Q: What does ML-r2SCAN give for Ba₆Ge₂AuN [R3, #146]?
A: The elastic constant C44 is 13.0 GPa.

Task: estimate the ML-r2SCAN result for Pd5WP [P4/mmm].
Answer: elastic constant C44 55.9 GPa

Task: estimate the ML-r2SCAN+rVV10 result for CuSr₂Sb₄ [P4̄m2, #115].
Answer: elastic constant C44 21.0 GPa

Task: estimate the ML-r2SCAN+U result for Ni₄CaO₈ [P1̄, #2].
Answer: elastic constant C44 34.6 GPa

Q: What does ML-r2SCAN give for Ga₂AlNb₃Ba₆O₁₈ [Fm3̄m, #225]?
A: The elastic constant C44 is 109.8 GPa.

Task: estimate the ML-r2SCAN result for AlMo₂Hg [P4₂/mmc, #131].
Answer: elastic constant C44 59.1 GPa

Task: estimate the ML-r2SCAN result for Zn₃SrS₄ [Cmmm, #65].
Answer: elastic constant C44 21.9 GPa

Task: estimate the ML-r2SCAN result for Ru5AuAl6 [Immm].
Answer: elastic constant C44 122.3 GPa

Task: estimate the ML-r2SCAN result for WZn12 [P1].
Answer: elastic constant C44 54.1 GPa

Task: estimate the ML-r2SCAN result for Fe8CuMo7Rh4 [I-42m].
Answer: elastic constant C44 105.6 GPa

Q: What does ML-r2SCAN give for Mg2Zr3Zn2 [R3m]?
A: The elastic constant C44 is 39.3 GPa.

Q: What does ML-r2SCAN+U give for Ni₂CsF₆ [Fd3̄m, #227]?
A: The elastic constant C44 is 32.7 GPa.